Output of a DFT surrogate for known or invented materials (not simulated directly)

* Co5 Cu3 Rb1 (space group P-3m1): ML-DFT (r2SCAN) predicted band gap E_g 0.00 eV
* Ti5NbZn4 (space group P4/mmm): ML-DFT (r2SCAN) E_form -0.17 eV atom⁻¹